| crystal | symmetry | case | method | remark | result |
|---|---|---|---|---|---|
| NdFeSi₃ | I4mm | - | ML-r2SCAN | - | shear modulus 73 GPa |
| KSi3As3 | Pbam | Si migration by the interstitial mechanism, charge: 2, path: the easiest | ML-HSE06 on a learned potential's paths | - | migration barrier 0.6 eV |
| melt-quenched amorphous Zn-C (38 at.% C, balance Zn, density 2.279 g/cm³) | - | - | ML-r2SCAN+rVV10 | a learned potential made the glass | formation energy 0.3 eV/atom |
| Cu₆Mg₂Si | I4/mmm | - | ML-r2SCAN | - | bulk modulus 116 GPa |